Estimated by a model fitted to DFT

crystal, symmetry, system, functional, remark, result
polar orthorhombic HfO2, -, interstitially diffusing In with charge +1, surrogate r2SCAN, -, rate-limiting migration barrier 1.65 eV
monoclinic ZrO2, P21/c, Sr on Zr's site next to W on Zr's site, ML-estimated HSE06, shallow levels aren't counted, 0/-1 thermodynamic level (from VBM) 3.4 eV
rhombohedral LaAlO3, -, Li on La's site next to N on O's site, ML-estimated HSE06, shallow levels aren't counted, ε(+3/+2) measured down from the conduction band edge 4.53 eV
α-Al2O3, -, substitutional Sn on the Al site immediately neighbouring the Ni_i defect, surrogate HSE06, -, neutral binding energy 0.88 eV
4H-SiC, P63mc, Pd_C-N_i pair, estimated HSE06, shallow levels aren't counted, (-1/-2) level measured from the valence band maximum 2.87 eV
wurtzite GaN, -, complex of a native Ga interstitial and an interstitial vanadium atom, surrogate HSE06, -, "pair binding energy ((Ga(i)-vanadium(i))^{5+} from Ga(i)^{3+} + vanadium(i)^{2+}, positive = bound) -1.67 eV"
BN, P63/mmc, "Cr interstitial in the +3 charge state, hexagonal", estimated r2SCAN, -, activation energy for migration 0.96 eV
diamond cubic Si, Fd-3m, extra Co atom between lattice sites adjacent to Pt substituting for Si, estimated HSE06, shallow levels aren't counted, transition level above valence band (0/-1) 0.86 eV
wurtzite AlN, P63mc, "complex of selenium at a nitrogen site and an extra, interstitial hydrogen atom", surrogate HSE06, -, "binding energy, neutral complex from neutral partners 3.84 eV"
β-Ga2O3, -, "C atom occupying a Ga site next to an extra, interstitial O atom", ML-HSE06, -, neutral-state association energy 2.48 eV